Surrogate-model predictions

We ran surrogate HSE06 on a complex of a V_O vacancy and an extra, interstitial nickel atom in monoclinic HfO2 and found that its binding energy of the neutral pair is 1.09 eV.
When a Pd atom occupying a Si site beside Cd at a Si site in silicon is calculated with surrogate HSE06, the energy lowering upon pairing, Cd_Si(0) + Pd_Si(0) → Cd_Si–Pd_Si(0) is 1.76 eV.
We ran surrogate HSE06 on one Zn atom in place of a host Si atom and an empty Si lattice site side by side in 4H-SiC (P63mc) and found that its fixed-charge binding energy (q = -3) is -0.84 eV.